Machine-learning estimates, not calculations

ScSb(100) covered by YGe(001)
functional: estimated r2SCAN+rVV10
interface separation energy: 1.1 J m⁻²